Calculated results with some random noise added

monoclinic HfO2, F_O-Sn_Hf complex by approximate HSE06 -> association energy for F_O(+1) + Sn_Hf(0) → F_O–Sn_Hf(+1) 0.62 eV